# Estimates from a network trained on simulations for materials that may not exist (not calculations)

ML-DFT-HSE06 run on (114)-oriented scheelite LiLuF4 surface, from the bulk band edges finished: ionization potential = 10.55 eV
ML-DFT-HSE06 run on (010)-oriented triclinic NiAs4O10·4H2O surface (P-1), from the bulk band edges finished: ionization potential = 8.21 eV
ML-r2SCAN+rVV10 run on (21-30)-oriented trigonal CaPa2S6 surface (P-31m), from the bulk band edges finished: ionization potential = 6.54 eV
ML-r2SCAN+U run on (100)-oriented monoclinic Fe5O3F7 surface (C2), from the bulk band edges finished: ionization potential = 5.99 eV
ML-DFT-HSE06 run on monoclinic RuO(PO4) (Cc), (010) facet, from the bulk band edges finished: ionization potential = 8.48 eV
ML-DFT-r2SCAN run on Hf3ZrO8 (Pba2), (111) surface, from the bulk band edges finished: ionization potential = 7.36 eV
ML-DFT-HSE06 run on (110)-oriented tetragonal RbBO2 surface (I-42d), from the bulk band edges finished: ionization potential = 5.26 eV
ML-DFT-HSE06 run on (001)-oriented tetragonal AlGaAg2Se4 surface (I-42d), from the bulk band edges finished: ionization potential = 6.00 eV
ML-DFT-HSE06 run on (10-10)-oriented hexagonal Sr2PdF6 surface (P63/mmc), from the bulk band edges finished: ionization potential = 7.52 eV
ML-DFT-HSE06 run on HfF4 (I4/mmm), (001) surface, from the bulk band edges finished: ionization potential = 11.95 eV
ML-r2SCAN+rVV10 run on (110)-oriented monoclinic RbAuSe3 surface (C2/c), from the bulk band edges finished: ionization potential = 4.60 eV
ML-DFT-HSE06 run on (201)-oriented orthorhombic BiSbS3 surface (Pnma), from the bulk band edges finished: ionization potential = 5.98 eV
ML-DFT-HSE06 run on (100)-oriented tetragonal KSc(SeO4)2 surface (I-4), from the bulk band edges finished: ionization potential = 9.34 eV
ML-DFT-HSE06 run on (10-1)-oriented monoclinic BaAgInP2 surface (C2/m), from the bulk band edges finished: ionization potential = 3.92 eV
ML-DFT-r2SCAN run on (10-11)-oriented rhombohedral Mg3GeO5 surface (R-3m), from the bulk band edges finished: ionization potential = 5.73 eV
ML-DFT-r2SCAN run on (100)-oriented tetragonal Ba4Hf3O10 surface (I4/mmm), from the bulk band edges finished: ionization potential = 4.67 eV
ML-DFT-r2SCAN run on (11-20)-oriented trigonal BiSiBO5 surface (P31), from the bulk band edges finished: ionization potential = 7.50 eV
ML-DFT-HSE06 run on (010)-oriented monoclinic Tl2Zn3Cu3O7 surface (C2/c), from the bulk band edges finished: ionization potential = 5.74 eV
ML-r2SCAN+rVV10 run on (11-1)-oriented monoclinic Cs8BaNi5Te10 surface (Cm), from the bulk band edges finished: ionization potential = 3.34 eV
ML-DFT-HSE06 run on (11-1)-oriented monoclinic Ba3Sr3V4H4O10 surface (C2/c), from the bulk band edges finished: ionization potential = 3.18 eV
ML-DFT-HSE06 run on (031)-oriented monoclinic Sr6SnGe3S3O19 surface (C2), from the bulk band edges finished: ionization potential = 5.71 eV
ML-DFT-r2SCAN run on GeB4O8 (C2), (110) surface, from the bulk band edges finished: ionization potential = 8.67 eV
ML-DFT-r2SCAN run on (001)-oriented monoclinic Ba(O3)Cl surface (P21/m), from the bulk band edges finished: ionization potential = 5.81 eV
ML-DFT-r2SCAN run on HgCrO4 (C2/c), (100) surface, from the bulk band edges finished: ionization potential = 7.71 eV